Estimates from a network trained on simulations (not calculations):

| Formula | Space group | Method | Remark | Highest-frequency Γ mode without LO–TO splitting [cm^-1] |
|---|---|---|---|---|
| ordered Cs0.875Rb0.125Sr2IO6 | #146 | ML-r²SCANh | without LO-TO splitting | 766 |